Estimates for ideal, clean interfaces

estimated r²SCAN+rVV10 predicts that AlB2-type ThNi2(10-10) covered by tetragonal Pd4Se(001) has an ideal work of separation of 3.99 J/m².
estimated r²SCAN+rVV10 predicts that Fm-3m TbAs(100) on Pnma PtSi(100) has an ideal work of separation of 1.7 J/m².